Learned estimates of DFT results for known or invented materials (not calculations):

With ML-r2SCAN, we obtain for a dilute Mo solute in Sc (space group P63/mmc) a dissolution energy from the elemental solute of 1.0 eV.
With ML-r²SCAN+rVV10, we obtain for the dilute limit of Cr doping in Sb (space group No. 166) a dissolution energy from the elemental solute of 1.0 eV.
With ML-r2SCAN, we obtain for a dilute Sc solute in Ga (space group Fm-3m) a dissolution energy from the elemental solute of -1.5 eV.
Calculations on the dilute limit of Ru doping in Bi (space group No. 225) with ML-r2SCAN yield a dissolution energy from the elemental solute of 1.9 eV.
Calculations on the dilute limit of Ba doping in Mg (space group No. 141) with ML-r2SCAN yield a dissolution energy from the elemental solute of 1.1 eV.
With ML-r2SCAN, we obtain for the dilute limit of S doping in W (space group No. 223) a dissolution energy from the elemental solute of 2.3 eV.
Calculations on a dilute W solute in Pd (space group Fm-3m) with ML-r2SCAN yield a dissolution energy from the elemental solute of -0.8 eV.
Calculations on a dilute Pd solute in Ca (space group P4132) with ML-r2SCAN yield a dissolution energy from the elemental solute of -1.0 eV.
Calculations on the dilute limit of Mn doping in Zr (space group No. 191) with ML-r2SCAN yield a dissolution energy from the elemental solute of 0.4 eV.